We used a machine-learned model to estimate what the named method would give for every value below; these are not calculations or measurements. Some random noise has been added.

Q: What is the ML-HSE06 interstitial detachment energy (cost of moving the added interstitial far from the cluster, all species neutral) for the Zn interstitial trapped by a single Se4V defect in germanium? A: 1.4 eV.
What does ML-HSE06 give for the sequential binding energy (energy with which the preformed neutral cluster holds one further neutral interstitial) of an interstitial H atom added to a complex of one vacancy and three Mg on adjoining lattice sites in silicon? 2.2 eV.
If ML-HSE06 is used for one Re atom in place of a host Ge atom and C occupying one Ge site in adjacent positions in the germanium lattice, the resulting pair binding strength (energy by which the neutral pair lies below its separate neutral constituents) is 1.1 eV.
With exchange and correlation described by ML-HSE06, the association energy (energy released on pairing, with all species neutral) for one vanadium atom in place of a host Si atom paired with the Si monovacancy at nearest-neighbour distance in SiGe (F-43m) is 2.2 eV.
Estimated incremental interstitial binding energy for a single Ru interstitial held at a vacancy with four Se on neighbouring lattice sites in Si (Fd-3m) (remark: all defects neutral) (ML-HSE06): about 0.86 eV.
We report the ML-HSE06 attachment energy (one extra neutral interstitial joining a neutral cluster, positive if bound) for the defect in silicon made by adding an extra Al atom between lattice sites to a monovacancy with four Sb substituted in its first shell as about 2.73 eV.
Based on ML-HSE06, the incremental binding energy (separate cluster and interstitial minus the combined complex, all neutral) for an extra Zr atom between lattice sites held at a complex of one vacancy and four B on adjoining lattice sites in Ge is estimated at 4.79 eV.
The table lists the ML-HSE06 binding energy for a single Fe atom replacing Si immediately neighbouring Au occupying one Si site in SiGe, ordered as zinc blende (the real alloy is random) (remark: all defects neutral) as about 0.7 eV.
ML-HSE06 incremental interstitial binding energy for the dopant-decorated vacancy P2V in Ge (Fd-3m) with an interstitial Li atom attached (remark: all defects neutral): 2.2 eV.
